Surrogate-model predictions

* CuPd (110) bonded to corundum-structured In2O3 (0001): ML-r²SCAN+rVV10 (remark: this method failed a lab check: a work of adhesion's change between two substrates) separation work 1.6 J/m^2
* LaNi2 (100) deposited on hexagonal BN (0001): ML-r²SCAN+rVV10 (remark: this method failed a lab check: work of separation) ideal work of separation (W_sep) 0.6 J/m^2